Compound & Symmetry & Method & Predicted bandgap energy [eV] \\
\hline
K3BiO (potassium bismuth oxide) & C2/m, #12 & ML-hybrid DFT (HSE06) & 1.04 \\
ZnMnTe2 (zinc manganese telluride) & R3m, #160 & ML-hybrid DFT (HSE06) & 2.46 \\
K6AlRh2SeCl17 & P-1 & ML-hybrid DFT (HSE06) & 2.15 \\
CrSc2Rb3Te3S3 & Pc, #7 & ML-hybrid DFT (HSE06) & 1.16 \\